{"formula": "NiCrSbF6", "sg": "No. 1", "case": "at 300 K", "xc": "ML-r2SCAN+U", "isotope-pure lattice thermal conductivity (LTC) [W/m-K]": 1.47}
{"formula": "ScHf4N4", "sg": "I4/m", "case": "(100) surface", "xc": "ML-DFT (r2SCAN)", "electron work function [eV]": 2.79}
{"formula": "V2Rh5Pt5", "sg": "No. 12", "xc": "ML-DFT (r2SCAN)", "ΔE_f [eV per atom]": -0.35}
{"formula": "Ba2SrCa3Si3", "sg": "No. 216", "xc": "ML-DFT (r2SCAN)", "m_h* [m_0]": 1.55}